Within ML-r2SCAN+U, BeNiAl$_4$O$_8$ (R$\bar{3}$m) (remark: without LO-TO splitting) is found to have a top zone-centre optical mode of 876 1/cm.